Surrogate-model predictions for real and hypothetical materials (not calculations).

Within ML-HSE06 with spin–orbit coupling, the In0.8125Al0.1875As0.375P0.625/GaAs heterojunction, pseudomorphic on AlAs0.875Sb0.125(001) is found to have an estimated energy gap of GaAs of 1.10 eV.

the MgSSe (68.75% Se)/In0.375Ga0.625As0.5625P0.4375 heterojunction, pseudomorphic on Ge(110) was studied in ML-HSE06 with spin–orbit coupling, where its estimated energy gap of In0.375Ga0.625As0.5625P0.4375 equals 1.33 eV.

the In0.8125Ga0.1875As0.3125P0.6875/Hg0.3125Mg0.6875S0.5Se0.5 heterojunction, pseudomorphic on InP(001) was studied in ML-HSE06 with spin–orbit coupling, where its estimated energy gap of Hg0.3125Mg0.6875S0.5Se0.5 equals 2.20 eV.

the SiGe (75% Ge)/SiGe (84.375% Ge) heterojunction, pseudomorphic on Ge(001) was studied in ML-HSE06 with spin–orbit coupling, where its estimated energy gap of Si0.15625Ge0.84375 equals 0.82 eV.

Within ML-HSE06 with spin–orbit coupling, the Cd0.75Mg0.25S0.3125Se0.625Te0.0625/GaSb heterojunction, pseudomorphic on InP(001) is found to have an estimated energy gap of GaSb of 0.70 eV.

Within ML-HSE06 with spin–orbit coupling, In0.8125Al0.1875P/Zn0.75Mg0.25S0.4375Se0.5625 on Zn0.4375Cd0.5625Se(001) is found to have an estimated energy gap of Zn0.75Mg0.25S0.4375Se0.5625 of 2.33 eV.

Within ML-HSE06 with spin–orbit coupling, the Mg0.3125Cd0.0625Zn0.625O/InGaN (18.75% In) heterojunction, pseudomorphic on AlN(0001) is found to have an estimated energy gap of In0.1875Ga0.8125N of 2.17 eV.

Within ML-HSE06 with spin–orbit coupling, the MgSe/Hg0.25Zn0.4375Cd0.3125S heterojunction, pseudomorphic on GaAs(001) is found to have an estimated energy gap of Hg0.25Zn0.4375Cd0.3125S of 1.97 eV.

InAs/In0.8125Ga0.1875As0.5Sb0.5 on GaSb(001) was studied in ML-HSE06 with spin–orbit coupling, where its estimated energy gap of In0.8125Ga0.1875As0.5Sb0.5 equals 0.147 eV.

the AlGaP (68.75% Al)/AlGaP (81.25% Al) heterojunction, pseudomorphic on AlP0.8125As0.1875(001) was studied in ML-HSE06 with spin–orbit coupling, where its estimated energy gap of Al0.8125Ga0.1875P equals 2.16 eV.

Within ML-HSE06 with spin–orbit coupling, the InSb/AlAsSb (68.75% Sb) heterojunction, pseudomorphic on In0.1875Al0.8125As0.5Sb0.5(001) is found to have an estimated energy gap of AlAs0.3125Sb0.6875 of 1.47 eV.

Si0.71875Ge0.28125/Si on InP(001) was studied in ML-HSE06 with spin–orbit coupling, where its estimated energy gap of Si equals 0.410 eV.

the HgZnS (56.25% Hg)/Hg0.0625Zn0.9375S0.5625Te0.4375 heterojunction, pseudomorphic on ZnSe(001) was studied in ML-HSE06 with spin–orbit coupling, where its estimated energy gap of Hg0.0625Zn0.9375S0.5625Te0.4375 equals 1.94 eV.

Within ML-HSE06 with spin–orbit coupling, the GaN/MgZnO (18.75% Mg) heterojunction, pseudomorphic on GaN(0001) is found to have an estimated energy gap of Mg0.1875Zn0.8125O of 2.99 eV.

Within ML-HSE06 with spin–orbit coupling, the ZnCdSe (87.5% Zn)/ZnMgSe (56.25% Zn) heterojunction, pseudomorphic on Zn0.875Cd0.125Se(001) is found to have an estimated energy gap of Zn0.5625Mg0.4375Se of 2.77 eV.

the InAsP (68.75% P)/InGaAs (68.75% In) heterojunction, pseudomorphic on In0.875Al0.125As(001) was studied in ML-HSE06 with spin–orbit coupling, where its estimated energy gap of In0.6875Ga0.3125As equals 0.339 eV.